Surrogate-model predictions

We ran estimated HSE06 on the V_O defect paired with the Be_Hf substitutional defect at nearest-neighbour distance in HfSiO4 in I41/amd and found that its neutral binding energy is 7.02 eV.
We ran ML-estimated HSE06 on lanthanum on the hafnium site next to an oxygen atom at an interstitial site in m-HfO2 and found that its pair binding energy at total charge -1 is 0.58 eV.
We ran ML-HSE06 on the Cd_Ga-Cu_Ga complex in zinc-blende GaAs and found that its neutral-state association energy is 0.19 eV.
We ran ML-predicted HSE06 on Mg at a site normally held by In and one Fe atom in place of a host In atom side by side in bixbyite In2O3 and found that its binding energy for Fe_In(0) + Mg_In(-1) → Fe_In–Mg_In(-1) is 0.02 eV.
We ran ML-predicted HSE06 hybrid DFT on a complex of interstitial vanadium and sulfur incorporated on the oxygen sublattice in rutile SnO₂ and found that its complex binding energy (energy released on pairing) for S_O[0] + vanadiumᵢ[+1] ⇌ (S_O-vanadiumᵢ)[+1] is 0.35 eV.
We ran surrogate HSE06 on the Ba_Sn-P_O complex in litharge-type SnO and found that its binding energy (positive if they attract) (between neutral defects) is 0.31 eV.
When Be substituting for Si with the Zr-on-Si substitution as its nearest neighbour in beta-Si3N4 is calculated with ML-estimated HSE06, the binding energy, neutral complex from neutral partners is 0.7 eV.
When the Se_C-Co_i complex in C in Fd-3m is calculated with surrogate HSE06, the fixed-charge binding energy for Se_C(+2) + Co_i(+1) → Se_C–Co_i(+3) is -2.51 eV.